| Crystal | Space group | Case | Functional | ΔEf [eV] |
|---|---|---|---|---|
| SrTiPt | P4/nmm | neutral Sr vacancy, Sr-rich | ML-DFT (r2SCAN) | 2.00 |